Output of a DFT surrogate (not simulated directly)

Within ML-r²SCAN, Ag3Au8Ni6Zn7 (R3m) is found to have a density of states at the Fermi level of 0.395 per eV per atom.